All values below are estimates from a machine-learned model of what the named method would give, not calculations or measurements. Some random noise has been added.

Within the ML-estimated HSE06 approximation, the neutral binding energy (referenced to the two isolated neutral defects, positive if pairing is favoured) for the Pd interstitial adjacent to the F_i defect in wurtzite GaN takes the value 3.3 eV.
The ML-estimated HSE06 result for the defect binding energy (pair and separate parts all uncharged, positive means bound) of C occupying one O site directly beside Mn at a site normally held by Sn in SnO (P4/nmm) is 1.6 eV.
The value we adopt for the ML-estimated HSE06 neutral-pair binding energy of anatase TiO2 with the Ag_i defect sitting right next to Sb occupying one Ti site is 0.42 eV.
For a pair of adjacent defects in monolayer MoSe2 comprising a vacancy on the Se sublattice and one Li atom adsorbed on the sheet, the binding energy (neutral pair relative to its separate neutral parts, positive if bound) expected from ML-estimated HSE06 is 1.6 eV.
The ML-estimated HSE06 pair binding strength (energy by which the neutral pair lies below its separate neutral constituents) for Bi at a site normally held by O and the Ni interstitial on neighbouring sites in BeO (P63mc) is about 5.4 eV.
Note on the nearest-neighbour configuration of one Hf atom adsorbed on the sheet and the Sb-on-S substitution in monolayer MoS2: binding energy (drop in energy from two distant neutral defects to one neutral pair) with ML-estimated HSE06 is 0.3 eV.
In this work, the pair stabilization energy (energy saved by combining two neutral defects into a neutral complex) for one N atom in an interstitial position and one Li atom in an interstitial position side by side in bixbyite Y2O3 at the ML-estimated HSE06 level is 4.3 eV.
If you need the neutral-state binding energy for one W atom in place of a host Te atom in the first coordination shell of one Mn atom adsorbed on the sheet in monolayer MoTe2, ML-estimated HSE06 gives 1.19 eV.
Note on rhombohedral LaAlO3 containing the Ta interstitial and the Bi-on-O substitution as nearest neighbours: pairing energy (isolated neutral defects minus neutral pair, positive if bound) with ML-estimated HSE06 is about 4.68 eV.
According to ML-estimated HSE06, the binding energy (neutral pair relative to its separate neutral parts, positive if bound) for Sb occupying one S site next to Cl on the S sublattice in monolayer WS2 equals about 1.1 eV.
[ML-estimated HSE06] The pairwise binding energy for the 1NN complex of the Pd interstitial with C on the Zn sublattice in ZnSe (F-43m) (remark: all defects neutral) is 2.3 eV.
The value we adopt for the ML-estimated HSE06 defect binding energy (pair and separate parts all uncharged, positive means bound) of C at an interstitial site and an extra Cu atom between lattice sites side by side in quartz-type GeO2 is 3.13 eV.
The ML-estimated HSE06 value of the pair binding energy (neutral charge states, negative if unbound) for the nearest-neighbour pair of interstitial Nb and the Li interstitial in C is about 3.3 eV.
ML-estimated HSE06 predicts the neutral binding energy (referenced to the two isolated neutral defects, positive if pairing is favoured) for a single In atom replacing Ti and an extra W atom between lattice sites in adjacent positions in the TiO2 (P42/mnm) lattice to be 3.2 eV.
The short answer is that the ML-estimated HSE06 pair stabilization energy (energy saved by combining two neutral defects into a neutral complex) for one As atom in place of a host Si atom paired with the V_Hf defect at nearest-neighbour distance in hafnon, HfSiO4 is about 5.7 eV.
The entry for the Fe_Si substitutional defect and Bi at a site normally held by Si in adjacent positions in the HfSiO4 (I41/amd) lattice records the ML-estimated HSE06 pair dissociation energy (energy needed to split the neutral pair into isolated neutral defects) as 4.9 eV.
For a single Hf interstitial adjacent to Na at an interstitial site in CdTe (F-43m), the defect-pair binding energy (all species neutral, positive for attraction) at the ML-estimated HSE06 level of theory is 0.9 eV.
For a system consisting of the Nb_B substitutional defect directly beside Re on the B sublattice in bulk hexagonal BN, the ML-estimated HSE06 defect binding energy (pair and separate parts all uncharged, positive means bound) is about 1.3 eV.
